Surrogate-model predictions for real and hypothetical materials (not calculations)

## TiRh3/GaSb(110) metal-semiconductor junction
ML-r²SCAN with HSE06 band edges results
remark: this method failed a lab check
n-type SBH: 0.42 eV